Surrogate-model predictions

When a Fe–Cl defect pair (Fe_Al–Cl_i) in alpha-Al2O3 is calculated with ML-estimated HSE06 (remark: shallow levels aren't counted), the E_c − ε(0/−) is 3.87 eV.
When a Mo–Ti defect pair (Mo_Hf–Ti_Hf) in ferroelectric orthorhombic HfO2 is calculated with ML-predicted HSE06 (remark: shallow levels aren't counted), the E_c − ε(4−/5−) is 0.5 eV.
When a Ge–Zn defect pair (Ge_Zr–Zn_Zr) in monoclinic ZrO2 (P21/c, no. 14) is calculated with estimated HSE06 (remark: shallow levels aren't counted), the E_c − ε(2−/4−) is 1.18 eV.